{"formula": "La2TiCdIr3Pb2O12", "sg": "Pm", "xc": "ML-r2SCAN+U", "transport spin polarization [%]": -38}
{"formula": "Ce2Fe7Cu6PbO24", "sg": "Im-3", "xc": "ML-r2SCAN+U", "transport spin polarization [%]": 91}
{"formula": "HfV2S6", "sg": "C2/m", "xc": "ML-r2SCAN+rVV10", "transport spin polarization [%]": 76}
{"formula": "Ga8Co9Sn4Pd3", "sg": "I213", "xc": "ML-r²SCAN", "transport spin polarization [%]": 48}
{"formula": "NbFe2NiPt4", "sg": "C2/m", "xc": "ML-r²SCAN", "transport spin polarization [%]": 22}
{"formula": "Mn6Ag5Bi3IrPd5", "sg": "F-43m", "xc": "ML-r²SCAN", "transport spin polarization [%]": 34}
{"formula": "Hf4CoPd", "sg": "I422", "xc": "ML-r²SCAN", "transport spin polarization [%]": 5}
{"formula": "Cu5Sn2BiSb10Te12", "sg": "Pmmm", "xc": "ML-r2SCAN+rVV10", "transport spin polarization [%]": 12}
{"formula": "Yb3Ir3Si8", "sg": "Immm", "xc": "ML-r²SCAN", "transport spin polarization [%]": 17}
{"formula": "NiGeS2", "sg": "C2/m", "xc": "ML-r2SCAN+U", "transport spin polarization [%]": 20}
{"formula": "Gd3Tl", "sg": "Pm-3m", "xc": "ML-r²SCAN", "transport spin polarization [%]": 41}
{"formula": "CoPd5Ge", "sg": "P4/mmm", "xc": "ML-r²SCAN", "transport spin polarization [%]": 36}